Cu(111) on MoSi-ended Mo5Si3(110) (W5Si3 structure) by ML-r2SCAN+rVV10 (remark: this method failed a lab check) => reversible work per unit area to separate the interface into two free surfaces 3.6 J m-2
trigonal La3Al8C8 (No. 164) by ML-DFT (r2SCAN) => formation energy per atom -0.3 eV atom⁻¹
orthorhombic Ca3Al2O7 (No. 63), neutral point defect V_O, O-rich limit by ML-r2SCAN+U => energy of formation 0.4 eV
orthorhombic TiTaN3 (No. 38) by ML-DFT (r2SCAN) => optical permittivity ε_opt 11
monoclinic Bi10Mo3O24 (No. 5), (0 0 1) surface plane by ML-DFT (r2SCAN) => valence band maximum below the vacuum level 6.2 eV
orthorhombic GdAlO3 (No. 62), gadolinium diffusion via vacancies, ion charge: 3, path: the easiest by ML-r2SCAN on a learned potential's paths => migration barrier 4.5 eV
monoclinic BaLaAlTe4 (No. 11), point defect Ca_Ba by ML-r2SCAN+rVV10 with HSE06 band edges (remark: further charges may be stable) => ε(+1/0) − Ev 0.0 eV
largely disordered PtZr/a-HfO2 gate stack by ML-DFT (r2SCAN) (remark: a learned potential made the glass; this method failed a lab check) => eWF 3.7 eV
hexagonal Zr5Si3(0001)/cubic NbRuSb(110) junction, fit 2 by ML-r2SCAN+rVV10 (remark: this method failed a lab check) => work per unit area to separate the interface into two free surfaces 3.3 J m-2
rhombohedral Ca3SnSe4 (No. 166) by ML-DFT (r2SCAN) => ion-clamped dielectric constant (r²SCAN) 6.9
rhombohedral B2TeO6 (No. 148) by ML-DFT (r2SCAN) => estimated Eg 4.0 eV
cubic LaAg4Sn (No. 216) by ML-DFT (r2SCAN) => bulk modulus B 82 GPa
monoclinic La2O2(O2) (No. 12) by ML-r2SCANh (remark: without LO-TO splitting) => highest Γ-point phonon frequency 902 cm⁻¹
Co3Si2 (P-3m1), (01-12) surface by ML-DFT (r2SCAN) => γ_surf 2.2 J m-2
orthorhombic CsCdPdF5 (No. 74) by ML-DFT (r2SCAN) => effective mass of holes 1.2 mₑ
Ta0.75Si0.21Hf0.04O2.38 glass by ML-r2SCAN+rVV10 (remark: a learned potential made the glass) => E 85 GPa
orthorhombic Ca3GeO(121) contacted by bcc Nb(110) by ML-r2SCAN+rVV10 with HSE06 band edges (remark: this method failed a lab check) => Ec − EF at the interface 0.7 eV
YTiTaO6 (P-421m), (100) surface by ML-DFT (r2SCAN) => γ_surf 1.1 J m-2
orthorhombic LaInO3(110)/hexagonal CdSe(10-10) junction by ML-r2SCAN+rVV10 (remark: this method failed a lab check) => work per unit area to separate the interface into two free surfaces 0.8 J m-2
rhombohedral La4Ge3S12 (No. 161), temp. 300 K by ML-DFT (r2SCAN) => lattice thermal conductivity κl in the absence of isotopic disorder 0.6 W/m·K
rhombohedral Ba2CrRuTe6 (No. 166) by ML-DFT (r2SCAN) => bulk modulus B 44 GPa
BaCu2GeSe4 (P3121), Nd on Ba's site by ML-r2SCAN+rVV10 with HSE06 band edges (remark: further charges may be stable; 4f levels left out) => ε(+1/0) − Ev 1.6 eV
Cu3Au(111) on W2C(111) (ζ-Fe2N structure) by ML-r2SCAN+rVV10 (remark: this method failed a lab check) => reversible work per unit area to separate the interface into two free surfaces 3.0 J m-2
aluminum strontium oxynitride glass (Sr/(Al+Sr) = 0.14, N/(N+O) = 0.41) by ML-r2SCAN with HSE06's shift (remark: a learned potential made the glass; this method failed a lab check) => estimated Eg (Tauc) 4.1 eV
amorphous La53Zr47 oxide by ML-r2SCAN+rVV10 (remark: a learned potential made the glass) => E 101 GPa
I4/m Ta4N5(001) on R3m GeTe(11-20) by ML-r2SCAN+rVV10 with HSE06 band edges (remark: this method failed a lab check) => Ec − EF at the interface 0.4 eV
cubic LaP(100) contacted by bcc Nb(110) by ML-r2SCAN+rVV10 with HSE06 band edges (remark: this method failed a lab check) => Ec − EF at the interface -0.5 eV
lanthanum hafnium zirconium oxynitride glass (Hf/(La+Hf+Zr) = 0.16, Zr/(La+Hf+Zr) = 0.08, N/(N+O) = 0.76) by ML-r2SCAN with HSE06's shift (remark: a learned potential made the glass; this method failed a lab check) => estimated Eg (Tauc) 2.6 eV
tetragonal Ag2HgBr4 (No. 111) by ML-DFT (r2SCAN) => optical permittivity ε_opt 4.4
monoclinic Sr8SiGeRu2 (No. 11) by ML-DFT (r2SCAN) => formation energy per atom -0.2 eV atom⁻¹
R-3m PdCoO2(0001) on Ia-3 Y2O3(110) by ML-r2SCAN+rVV10 with HSE06 band edges (remark: this method failed a lab check) => Ec − EF at the interface 2.2 eV
BaMg2P2 (Fddd) by ML-DFT (r2SCAN) => ion-clamped dielectric constant (r²SCAN) 7.3